| Compound | Case | Method | Enthalpy of dissolution of the solute from its elemental form [eV] |
|---|---|---|---|
| fcc Pd | dilute Ag impurity | ML-r²SCAN | -0.01 |